Calculated results with some random noise added

Crystal & Symmetry & Case & Method & Remark & Result \\
\hline
monoclinic hafnia & P21/c & nearest-neighbor S_{O}–Ca_{Hf} pair & approximate HSE06 & - & binding energy (positive if they attract) (Ca_Hf(-2) + S_O(0) → Ca_Hf–S_O(-2)) 0.94 eV \\
alpha-aluminum oxide & - & nearest-neighbor C_{O}–C_{O} pair & approximate HSE06 & C_O–C_O(+6) may not be converged; a level of C_O–C_O may be missing & binding energy (positive if they attract) (C_O(+3) + C_O(+3) → C_O–C_O(+6)) 0.4 eV \\
alpha-quartz silica & P3221 & nearest-neighbor F_{i}–P_{Si} pair & approximate HSE06 & the host may rearrange around P_Si–F_i(-2); F_i can rearrange into a lower defect & binding energy (positive if they attract) (P_Si(-1) + F_i(-1) → P_Si–F_i(-2)) 0.06 eV \\
4H-silicon carbide & - & nearest-neighbor O_{i}–H_{i} pair & approximate HSE06 & at or just beyond a band edge in HSE06 & transition level below conduction band (-1/-3) -0.3 eV \\
boron nitride & P63/mmc & Cu_{i} diffusion, hexagonal, +1 charge state & approximate r2SCAN & The lowest form's or the saddle's largest moves, in the smaller cell and then in HSE06, add up to over 0.8 Å, so HSE06's value is less sure & migration barrier (within the (0 0 1) plane) 0.08 eV \\
monoclinic gallium(III) oxide & - & nearest-neighbor Zn_{Ga}–N_{O} pair & approximate HSE06 & - & binding energy (positive if they attract) (N_O(-1) + Zn_Ga(-1) → N_O–Zn_Ga(-2)) -1.33 eV \\
β-Si3N4 & P63/m & O on N's site next to Si on N's site & approximate HSE06 & - & binding energy (positive if they attract) (Fermi level at the valence band's top) -0.7 eV \\
cubic indium(III) oxide & - & nearest-neighbor Si_{In}–C_{O} pair & approximate HSE06 & C_O–Si_In(+5) has rearranged away from the named sites; C_O–Si_In(+5) may not be converged; the host may rearrange around C_O(+4) & binding energy (positive if they attract) (C_O(+4) + Si_In(+1) → C_O–Si_In(+5)) 1.1 eV \\
wurtzite gallium nitride & P63mc & nearest-neighbor V_{Ga}–Mn_{Ga} pair & approximate HSE06 & - & binding energy (positive if they attract) (Mn_Ga(-1) + v_Ga(-2) → Mn_Ga–v_Ga(-3)) 0.42 eV \\
silicon-I & - & nearest-neighbor C_{i}–Te_{Si} pair & approximate HSE06 & the host may rearrange around Te_Si–C_i(+1) & binding energy (positive if they attract) (Te_Si(+1) + C_i(0) → Te_Si–C_i(+1)) 1.43 eV \\
ZnSe & F-43m & S migration by the interstitial mechanism, zinc-blende, charge 0 & approximate r2SCAN & - & migration barrier (in all three dimensions) 0.49 eV \\
IGZO & P2/m & nearest-neighbor F_{i}–Al_{Ga} pair, ordered alloy & approximate HSE06 & Al_Ga–F_i can rearrange into a lower defect; F_i can rearrange into a lower defect & binding energy (positive if they attract) (Fermi level at the valence band's top) 0.48 eV \\
HfZrO4 & Pc & Ga on Hf's site next to Y on Zr's site, an ordered alloy & approximate HSE06 & Ga_Hf–Y_Zr(-4) can rearrange into a lower defect; some electrons of Ga_Hf–Y_Zr(-4) may be the host's own; the host may rearrange around Ga_Hf–Y_Zr(-4); some electrons of Ga_Hf(-3) may be the host's own; the host may rearrange around Ga_Hf(-3) & binding energy (positive if they attract) (Ga_Hf(-3) + Y_Zr(-1) → Ga_Hf–Y_Zr(-4)) -0.55 eV \\
zinc-blende GaAs & F-43m & As on Ga's site next to Se on As's site & approximate HSE06 & - & binding energy (positive if they attract) (between neutral defects) 0.94 eV \\
cubic yttria & Ia-3 & nearest-neighbor N_{O}–Ge_{Y} pair & approximate HSE06 & Ge_Y–N_O(+5) may not be converged & binding energy (positive if they attract) (Ge_Y(+1) + N_O(+4) → Ge_Y–N_O(+5)) 0.13 eV \\
monoclinic ZrO2 & P21/c & Sc on Zr's site next to a vacancy of O & approximate HSE06 & - & binding energy (positive if they attract) (Sc_Zr(-1) + v_O(0) → Sc_Zr–v_O(-1)) 0.08 eV \\